ML-r2SCAN predicts that Ge2 La1 Ni9 (I41/amd) has a B_0 of 172 GPa.

ML-r2SCAN predicts that Rh/Al site exchange in Al1 Rh3 (Pm-3m) (charge: 0) has an energy cost of swapping two nearby atoms of 0.97 eV.